Estimated by a model fitted to DFT

* Fm-3m ZrC(100) on Pm-3m SrHg(110): surrogate r2SCAN+rVV10 work of separation 1.5 J/m²
* I4/mcm Co2B(211)/P4/nmm ZrSiSe(001) junction: surrogate r2SCAN+rVV10 work of separation 1.22 J/m²
* R-3m TlBiTe2(0001) on P-31m PbSb2O6(11-20): surrogate r2SCAN+rVV10 work of separation 0.39 J/m²
* Fm-3m RbI(100)/Fm-3m Li2Se(111) junction: surrogate r2SCAN+rVV10 work of separation 0.24 J/m²
* P-3m1 HfS2(0001)/P-3m1 CaMg2N2(0001) junction: surrogate r2SCAN+rVV10 work of separation 0.84 J/m²
* Fm-3m Ag(110) on R-3m Bi2Te2S(0001): surrogate r2SCAN+rVV10 (remark: this method failed a lab check: work of separation) work of separation 0.79 J/m²
* F-43m CuCl(110)/Pn-3m Ag2O(110) junction: surrogate r2SCAN+rVV10 work of separation 0.65 J/m²
* P-6m2 NbN(10-10)/Fm-3m Al(100) junction: surrogate r2SCAN+rVV10 work of separation 2.58 J/m²
* interface between AgMg(110) and B-terminated MgB2(10−14): surrogate r2SCAN+rVV10 (remark: this method has passed no lab check, and failed one on pairs that react) work of separation 1.75 J/m²
* P4/mbm V3B2(201)/Fd-3m SrPd2(100) junction: surrogate r2SCAN+rVV10 work of separation 2.91 J/m²
* Imma BaAg2(011)/P213 CoSi(110) junction: surrogate r2SCAN+rVV10 work of separation 1.87 J/m²
* Pnma IrSi(101) on Fddd TiSi2(010): surrogate r2SCAN+rVV10 work of separation 3.13 J/m²